PtOS (C2/m)
functional: ML-r2SCAN and r2SCAN+rVV10
static relative permittivity: 11

Zn3Te3P8Se8 (F-43m, cubic)
functional: ML-DFT (r2SCAN)
static relative permittivity: 11

MnAcFrSe3 (Cmcm, orthorhombic)
functional: ML-r2SCAN and r2SCAN+rVV10
static relative permittivity: 10

Sr5(PO4)3Br (P63/m)
functional: ML-DFT (r2SCAN)
static relative permittivity: 10